Estimated by a model fitted to DFT

compound, space group, case, functional, remark, result
ZnGaInO4, P2/m, "Ga_In–Sn_In, ordered alloy structure", surrogate DFT-HSE06, -, "E_bind ((Ga_In-Sn_In)[+1] formed from Ga_In[0] + Sn_In[+1], positive if bound) -0.02 eV"
2H-MoS2, P63/mmc, Nb on Mo's site next to Ti on Mo's site, ML-DFT-HSE06, shallow levels aren't counted, transition level ε(-1/-2) measured from the VBM 0.61 eV
hexagonal BN, -, defect pair of S at the N position and interstitial vanadium, ML-estimated DFT-HSE06, shallow levels aren't counted, transition level ε(+1/0) measured from the VBM 3.76 eV
diamond cubic Si, -, defect pair of a substitutional Zn impurity and interstitial vanadium, ML-predicted DFT-HSE06, -, "E_bind (EF = Ev + Eg/2, positive if bound) 1.96 eV"
zincblende ZnS, F-43m, "migration of the Pt interstitial, neutral", surrogate DFT-HSE06, -, migration barrier 0.82 eV
HfO2, Pca21, S_O–W_Hf, ML-DFT-HSE06, -, "E_bind (EF = Ev + Eg/2, positive if bound) 0.84 eV"
zircon-type HfSiO4, -, Be_Hf–Fe_Si, ML-estimated DFT-HSE06, -, "E_bind (neutral pair from neutral constituents, positive if bound) 1.83 eV"
HfZrO4, Pc, "Fe migration by the interstitial mechanism, ordered ferroelectric, charge +2", ML-estimated DFT-HSE06, -, migration barrier 2.64 eV
diamond-cubic Ge, Fd-3m, "migration of the Hf interstitial, neutral", surrogate DFT-r2SCAN, -, migration barrier 1.75 eV
B4 ZnO, -, Ca_Zn–C_i, ML-estimated DFT-HSE06, -, "E_bind ((Ca_Zn-C_i)[0] formed from Ca_Zn[0] + C_i[0], positive if bound) 0.23 eV"
α-GaN, -, P_Ga–Y_Ga, ML-predicted DFT-HSE06, -, "E_bind (EF = Ev + Eg/2, positive if bound) 0.29 eV"
CuAu-type In0.5Ga0.5As, -, "Te_As–Mn_i, ordered alloy structure", surrogate DFT-HSE06, shallow levels aren't counted, transition level ε(+2/+1) measured down from the CBM 0.41 eV
monoclinic ZrO2, P21/c, Sr_Zr–Co_i, ML-predicted DFT-HSE06, shallow levels aren't counted, transition level ε(+1/0) measured from the VBM 1.7 eV
θ-Al2O3, C2/m, Mn_Al–Sb_Al, ML-DFT-HSE06, shallow levels aren't counted, transition level ε(-1/-2) measured from the VBM 6.5 eV
zircon (ZrSiO4), -, Nb_Zr–Zn_Zr, ML-DFT-HSE06, shallow levels aren't counted, transition level ε(0/-1) measured from the VBM 0.94 eV
4H-SiC, P63mc, As on Si's site next to interstitial Na, surrogate DFT-HSE06, -, "E_bind (n-type limit, EF = Ec, positive if bound) 0.35 eV"